ML-r²SCAN predicts that orthorhombic MoTaO in Cmc2_1 has a bulk modulus B of 247 GPa. ML-r²SCAN gives crystalline HfLu deposited on a-HfO2 (remark: a learned potential made the glass) a W_sep (unrelaxed) of 4.4 J/m². ML-r2SCAN+rVV10 with HSE06 band edges gives 1L-HfS2/Nb (110) (remark: this method failed a lab check) an n-type SBH of 0.4 eV. ML-HSE predicts that orthorhombic Bi2RbF7 in Cmm2 has an estimated E_gap of 5.8 eV. ML-r2SCAN with HSE06's shift gives a-SiO2-In2O3-Ga2O3-GeO2 (molar ratio 57.7:17.9:10.3:14.1) (remark: a learned potential made the glass; this method failed a lab check) an estimated band gap energy by the Tauc method of 3.9 eV. ML-r²SCAN gives rhombohedral Y2SiS in R-3m a bulk modulus B of 76 GPa. ML-r²SCAN gives the (010) facet of monoclinic MoTi5C6 in C2/m a work function φ of 3.8 eV. ML-r2SCAN+rVV10 gives Dy2NSe2 in P-3m1 (remark: 4f levels left out) an estimated E_gap of 0.0 eV. ML-HSE06+SOC gives the InAs/In0.5625Al0.1875Ga0.25As0.8125Sb0.1875 interface grown on In0.625Al0.375As(001) (remark: this method failed a lab check) a VBO (InAs relative to In0.5625Al0.1875Ga0.25As0.8125Sb0.1875) of 0.0 eV. ML-r²SCAN predicts that orthorhombic AlZnPt3 in Cmcm has a plasma frequency ωp of 6.1 eV. an ML model of a dielectric-dependent hybrid+SOC gives the SrZrxSn1−xO3 (x = 0.75)/PbZrxTi1−xO3 (x = 0.5) interface grown on SrTiO3(001) (remark: this method failed a lab check) a VBO (SrZr0.75Sn0.25O3 relative to PbZr0.5Ti0.5O3) of -1.5 eV. ML-r²SCAN gives the (110) facet of cubic BeRh2V in Fm-3m an adsorption energy E_ads of C at the r2SCAN level of 1.7 eV. ML-r2SCAN+rVV10 gives the (01-1) surface of AuAsS4 in P-1 (from the bulk band edges) an ionization energy of 6.0 eV. ML-r2SCAN+rVV10 gives F-43m YNiSb(100) on Pnma BaCu2S2(100), fit 2 (remark: this method failed a lab check) an ideal work of separation (W_sep) of 2.0 J/m². ML-r²SCAN gives W and Sb on each other's sites in Hf6WSb2 in P-62m (charge: 0) a site-exchange energy for two neighboring atoms of 1.6 eV. ML-r2SCAN+rVV10 predicts that palladium dissolved at low concentration in rhombohedral Sb (antimony) in R-3m has a solution energy relative to the elemental solute of 0.1 eV.